a-Ge0.53Si0.41Zr0.06O2
functional: ML-r2SCAN+rVV10
remark: a learned potential made the glass
gravimetric density: 3.13 g cm⁻³

a-La0.56Al0.44O1.5
functional: ML-r2SCAN+rVV10
remark: a learned potential made the glass
gravimetric density: 5.14 g cm⁻³